| compound | symmetry | system | functional | remark | acceptor level (0/-1) above E$_v$ [eV] |
|---|---|---|---|---|---|
| N$_3$YZn$_3$ | P6$_3$/mmc | Mg-for-Y substitution | ML-r2SCAN with HSE06 band edges | further charges may be stable | 0.0 |
| KNa2YSi6O15 | Imma | Zr on Y's site | ML-r2SCAN with HSE06 band edges | further charges may be stable | 6.8 |
| AsS$_4$Y | I4$_1$/acd | C-for-S substitution | ML-r2SCAN+rVV10 with HSE06 band edges | further charges may be stable | 1.8 |
| InS | R3m | C-for-S substitution | ML-r2SCAN+rVV10 with HSE06 band edges | further charges may be stable | 0.8 |
| olivine Fe$_2$S$_4$Si | - | Si on the S site | ML-r2SCAN+rVV10 with HSE06 band edges | further charges may be stable | 1.3 |
| NdOCl | P4/nmm | N on O's site | ML-HSE06 | further charges may be stable; 4f levels left out | 2.2 |
| AgRbSe$_4$ | P2$_1$2$_1$2$_1$ | As-for-Se substitution | ML-r2SCAN+rVV10 with HSE06 band edges | further charges may be stable | 1.0 |
| As$_4$S$_4$Te$_7$Zn$_8$ | R3m | vacant Zn site | ML-HSE06 | further charges may be stable | 0.2 |